Estimated by a model fitted to DFT

compound  symmetry  case  theory  result
β-gallium oxide  C2/m  defect pair of P substituting for O and Si substituting for Ga  ML-predicted DFT-HSE06  binding energy (positive if they attract) (P_O(+3) + Si_Ga(+1) → P_O–Si_Ga(+4)) -1.23 eV
o-hafnium oxide  Pca2₁  defect pair of B substituting for Hf and P substituting for Hf  surrogate DFT-HSE06  binding energy (positive if they attract) (B_Hf(0) + P_Hf(+1) → B_Hf–P_Hf(+1)) 0.91 eV
low quartz (silica)  -  defect pair of Cd substituting for Si and a Si monovacancy  ML-predicted DFT-HSE06  binding energy (positive if they attract) (between neutral defects) 3.35 eV
alpha-alumina  -  defect pair of Nb substituting for Al and an interstitial H atom  estimated DFT-HSE06  binding energy (positive if they attract) (Nb_Al(+2) + H_i(+1) → Nb_Al–H_i(+3)) -0.68 eV
monoclinic ZrO2  P21/c  N on O's site next to interstitial Cr  ML-predicted DFT-HSE06  binding energy (positive if they attract) (N_O(+2) + Cr_i(+3) → N_O–Cr_i(+5)) -0.54 eV
zinc-blende SiGe  -  defect pair of Bi substituting for Ge and P substituting for Ge, long-range-ordered alloy  ML-DFT-HSE06  binding energy (positive if they attract) (between neutral defects) 0.19 eV